Estimates, from a fitted model

Columns: ML-estimated energy gap [electron volts]; ML-estimated bulk modulus [gigapascals]; ML-estimated Debye temperature [kelvin]; ML-estimated highest phonon frequency [cm-1]; ML-estimated electronic permittivity
LaAgSe2 is 1.74 56 210 174 8
Na2Cd0.97Zn0.03Ge2S6 is 2.81 26.7 230 443 4.4
KAl₀.₁In₀.₉GeSe₄ is 2.31 19.2 170 338 5.3
Cs₂AgBi₀.₄Sb₀.₆Br₆ is 2.14 22.8 140 189 4.9
La₄Zn₅Ge₂Se₁₄S is 2.19 48.0 230 327 6.6
Gd(InSe2)3 is 1.06 47.5 200 226 9
Ba₂Au₀.₁Ag₀.₉Si₃ is 0.19 52 280 419 15
CeGeBO5 is 3.85 142 510 1093 3.2
ZnS0.99Te0.01 is 3.58 77 340 311 5.2
RbTb2Ag3Se5 (Cmcm) is 1.74 45.9 200 203 6.8
ZrTiSe₃.₈₅O₀.₁₅ is 0.31 40.0 220 333 14
triclinic lithium bichromate (No. 2) is 2.25 31.4 360 1004 3.7
In₃Te₃P is 0.94 30.8 170 305 9
Zr₃PO₄F₃ is 2.73 107 410 815 4.7
PAgO is 1.99 62 260 870 6.3
Si(SeO₃)₂ is 5.75 39.0 390 953 3.3